ML estimates for materials that may not exist (not calculations)

ML-r2SCAN run on crystalline Mo3TaC4 gate electrode on a-Al2O3 (remark: a learned potential made the glass; this method failed a lab check) finished: effective work function = 4.13 eV
ML-PBEsol run on Zr10Te3Ir2O10 (#166) finished: bulk modulus = 161 GPa
ML-r2SCAN run on FeCoSi (#62), (210) surface plane finished: work function = 4.81 eV
ML-r2SCAN run on Pt2Ga3/InAlP2(001) finished: interface energy = 0.78 J/m²
ML-r2SCAN run on Na8PtO6 (#148), (0001) surface plane, from the bulk band edges finished: ionization potential = 2.15 eV
ML-r2SCAN run on double perovskite Ca2AlTaO6 (remark: without LO-TO splitting) finished: highest zone-center phonon frequency = 849 cm⁻¹
ML-r2SCAN run on ZnZrNi4Al2 (#187) finished: bulk modulus = 156 GPa
ML-HSE06 run on Ba3VS5 (#62), (001) surface plane, from the bulk band edges finished: ionization potential = 3.72 eV